Estimated by a model fitted to DFT

{"compound": "cubic Co2MnSi(211) on top of fcc Cu(100)", "method": "ML-predicted r2SCAN+rVV10", "work of separation [J/m²]": 3.43}
{"compound": "CsCl-type YbIn(111) on top of cubic YMg(100)", "method": "ML-predicted r2SCAN+rVV10", "work of separation [J/m²]": 2.31}
{"compound": "P-43m Cu3TaSe4(110) on R-3m SrCN2(01-12)", "method": "ML-predicted r2SCAN+rVV10", "work of separation [J/m²]": 0.73}
{"compound": "hexagonal CaAgAs(0001) on top of tetragonal Ba2PbO4(112)", "method": "ML-predicted r2SCAN+rVV10", "work of separation [J/m²]": 1.58}